Within ML-r2SCAN+rVV10, non-crystalline MgO-doped HfO2 (15 mol% MgO) (remark: a learned potential made the glass) is found to have a ΔEf of -3.7 eV atom⁻¹.
amorphous Ge28Sb8Se44Te20 was studied in ML-r2SCAN+rVV10 (remark: a learned potential made the glass), where its ΔEf equals -0.1 eV atom⁻¹.